ML-r²SCAN+rVV10 with HSE06 band edges predicts that a hexagonal TiB2 (10-11)/cubic PbS (110) stack (remark: this method failed a lab check) has a Schottky barrier Φ_n of -0.36 eV.

ML-r²SCAN+rVV10 with HSE06 band edges gives I41md NbP(001) on Pm-3m CsAu(110) (remark: this method failed a lab check) a Schottky barrier Φ_n of -0.06 eV.

ML-r²SCAN+rVV10 with HSE06 band edges predicts that a cubic Ta3Al2C (110)/rhombohedral Al2O3 (0001) stack (remark: this method failed a lab check) has a Schottky barrier Φ_n of 3.93 eV.

ML-r²SCAN+rVV10 with HSE06 band edges gives a fluorite-type PrH2 (111)/antifluorite K2Te (111) stack (remark: this method failed a lab check; 4f levels left out) a Schottky barrier Φ_n of 0.11 eV.

ML-r²SCAN+rVV10 with HSE06 band edges gives a fluorite-type PrH2 (111)/tetragonal HfO2 (100) stack (remark: this method failed a lab check; 4f levels left out) a Schottky barrier Φ_n of 1.60 eV.

ML-r²SCAN+rVV10 with HSE06 band edges predicts that P63/mmc Ru(0001) on P4/mbm KAlF4(001) (remark: this method failed a lab check) has a Schottky barrier Φ_n of 5.58 eV.

ML-r²SCAN+rVV10 with HSE06 band edges predicts that Fm-3m Au(111) on C2/m Y2Si2O7(110) (remark: this method failed a lab check) has a Schottky barrier Φ_n of 3.29 eV.

ML-r²SCAN+rVV10 with HSE06 band edges predicts that a bcc Nb (100)/cubic KZnF3 (110) stack (remark: this method failed a lab check) has a Schottky barrier Φ_n of 1.64 eV.

ML-r²SCAN+rVV10 with HSE06 band edges predicts that a tetragonal Mo2B (101)/tetragonal Sr3SiO5 (110) stack (remark: this method failed a lab check) has a Schottky barrier Φ_n of 2.56 eV.

ML-r²SCAN+rVV10 with HSE06 band edges gives a monoclinic CuAl (001)/rhombohedral Al2O3 (0001) stack, lattice match 2 (remark: this method failed a lab check) a Schottky barrier Φ_n of 3.84 eV.

ML-r²SCAN+rVV10 with HSE06 band edges gives Fm-3m YSb(100) on Pmc21 ScAlN2(100) [wurtzite (11-20)] (remark: this method failed a lab check) a Schottky barrier Φ_n of 2.03 eV.

ML-r²SCAN+rVV10 with HSE06 band edges predicts that a fcc Pt (111)/rock-salt KF (100) stack, lattice match 2 (remark: this method failed a lab check) has a Schottky barrier Φ_n of 4.85 eV.

ML-r²SCAN+rVV10 with HSE06 band edges predicts that a bcc Li (110)/rhombohedral MgPdF6 (21-3-2) stack (remark: this method failed a lab check) has a Schottky barrier Φ_n of 0.83 eV.

ML-r²SCAN+rVV10 with HSE06 band edges gives I4/m Hf5Te4(110) on Pnma MoO3(100) (remark: this method failed a lab check) a Schottky barrier Φ_n of 0.27 eV.

ML-r²SCAN+rVV10 with HSE06 band edges predicts that Cmcm ZrSi(001) on I-42m Zr3GeO8(101) (remark: this method failed a lab check) has a Schottky barrier Φ_n of 1.42 eV.

ML-r²SCAN+rVV10 with HSE06 band edges predicts that a C15 YNi2 (110)/orthorhombic Y3TaO7 (100) stack, lattice match 2 (remark: this method failed a lab check) has a Schottky barrier Φ_n of 0.59 eV.

ML-r²SCAN+rVV10 with HSE06 band edges gives a cubic FeNi3 (111)/rhombohedral MgAl2Se4 (0001) stack (remark: this method failed a lab check) a Schottky barrier Φ_n of 0.30 eV.

ML-r²SCAN+rVV10 with HSE06 band edges predicts that Im-3m Cs(110) on Pnnm CaCl2(100), fit 4 (remark: this method failed a lab check) has a Schottky barrier Φ_n of 0.88 eV.

ML-r²SCAN+rVV10 with HSE06 band edges predicts that an orthorhombic SrRuO3 (100)/trigonal La2O3 (01-11) stack (remark: this method failed a lab check) has a Schottky barrier Φ_n of 2.95 eV.

ML-r²SCAN+rVV10 with HSE06 band edges predicts that a L21 Co2FeAl (111)/orthorhombic BiVO4 (010) stack (remark: this method failed a lab check) has a Schottky barrier Φ_n of 0.46 eV.

ML-r²SCAN+rVV10 with HSE06 band edges gives P63/mmc Zr2InN(0001) on P21/c ZrO2(11-1) (remark: this method failed a lab check) a Schottky barrier Φ_n of 0.76 eV.

ML-r²SCAN+rVV10 with HSE06 band edges gives a cubic Ir (110)/orthorhombic MoO3 (100) stack (remark: this method failed a lab check) a Schottky barrier Φ_n of 0.26 eV.

ML-r²SCAN+rVV10 with HSE06 band edges gives a hexagonal TaB2 (0001)/rhombohedral Ba2NF (10-14) stack (remark: this method failed a lab check) a Schottky barrier Φ_n of 0.78 eV.

ML-r²SCAN+rVV10 with HSE06 band edges gives a hexagonal YGa2 (11-20)/cubic Si (110) stack (remark: this method failed a lab check) a Schottky barrier Φ_n of 0.47 eV.

ML-r²SCAN+rVV10 with HSE06 band edges predicts that a fcc Ag (110)/zinc-blende AlSb (111)B stack, lattice match 2 (remark: this method failed a lab check) has a Schottky barrier Φ_n of 1.09 eV.

ML-r²SCAN+rVV10 with HSE06 band edges gives an orthorhombic Pd3Te2 (010)/orthorhombic Ca2Ga2O5 (010) stack (remark: this method failed a lab check) a Schottky barrier Φ_n of 1.52 eV.

ML-r²SCAN+rVV10 with HSE06 band edges predicts that a tetragonal MnIr (110)/cubic CdSe (111)A stack, lattice match 3 (remark: this method failed a lab check) has a Schottky barrier Φ_n of 0.12 eV.

ML-r²SCAN+rVV10 with HSE06 band edges gives Fm-3m LaS(100) on P-3c1 Zn4Sb2O9(0001) (remark: this method failed a lab check) a Schottky barrier Φ_n of -0.38 eV.

ML-r²SCAN+rVV10 with HSE06 band edges predicts that I4/mmm In(101) on Pnma BeAl2O4(010) (remark: this method failed a lab check) has a Schottky barrier Φ_n of 3.29 eV.

ML-r²SCAN+rVV10 with HSE06 band edges gives Fm-3m TiN(100) on Fm-3m HfO2(110) (remark: this method failed a lab check) a Schottky barrier Φ_n of 1.35 eV.

ML-r²SCAN+rVV10 with HSE06 band edges predicts that Pm-3n Cr3Si(110) on P42/mnm MgH2(100) (remark: this method failed a lab check) has a Schottky barrier Φ_n of 1.52 eV.

ML-r²SCAN+rVV10 with HSE06 band edges gives a L12 VRh3 (100)/orthorhombic SrHfO3 (001) stack (remark: this method failed a lab check) a Schottky barrier Φ_n of 1.67 eV.